Estimated by a model fitted to DFT

At the ML-predicted r2SCAN+rVV10 level, SrCl2(110) [Fm-3m] on Th3Sb4(110) [I-43d] shows a work of separation of 0.61 J/m².

At the ML-predicted r2SCAN+rVV10 level, CeO2(111) [Fm-3m] on Ba3Nb2O8(0001) [R-3m] shows a work of separation of 0.45 J/m².